VH2P3O10 (space group P21/c) by ML-r2SCAN+U (remark: without LO-TO splitting) -> highest Γ-point phonon frequency 2914 cm-1
Ba2LaTi6NiO15 (space group C2/m) by ML-r2SCAN+U (remark: without LO-TO splitting) -> highest Γ-point phonon frequency 767 cm-1